Q: What does ML-DFT-r2SCAN give for the (013) facet of Mg3Ag3Bi4Pd4Au4 [Pm, monoclinic]?
A: The work function is 4.32 eV.

Q: What does ML-DFT-r2SCAN give for the (105) surface of TaV2 [I4/mmm]?
A: The work function is 4.35 eV.

Q: What does ML-DFT-r2SCAN give for the (10-13) facet of CaPt5 [P6/mmm, hexagonal]?
A: The work function is 4.65 eV.

Q: What does ML-DFT-r2SCAN give for the (-111) surface of FrRbOs4O12 [P-1]?
A: The work function is 4.87 eV.

Q: What does ML-DFT-r2SCAN give for the (001) facet of TmCo2Au2 [I4/mmm, tetragonal]?
A: The work function is 4.58 eV.

Q: What does ML-DFT-r2SCAN give for the (0001) facet of Y2RuZn3 [R-3m, rhombohedral]?
A: The work function is 2.93 eV.

Task: estimate the ML-DFT-r2SCAN result for the (20-1) surface of Zn2GaAl [C2/m].
Answer: work function 4.20 eV

Q: What does ML-DFT-r2SCAN give for the (001) surface of IrPtGe4 [I41/amd]?
A: The work function is 4.67 eV.

Task: estimate the ML-DFT-r2SCAN result for the (01-15) surface of Bi [R-3m].
Answer: work function 4.08 eV

Q: What does ML-r²SCAN+rVV10 give for the (001) facet of Ag2VF8 [C2/m, monoclinic]?
A: The work function is 7.14 eV.

Q: What does ML-DFT-r2SCAN give for the (10-11) facet of ScMoB4 [P6/mmm, hexagonal]?
A: The work function is 4.03 eV.

Task: estimate the ML-DFT-r2SCAN result for the (11-20) facet of La2Fe3Co [R-3m, rhombohedral].
Answer: work function 2.92 eV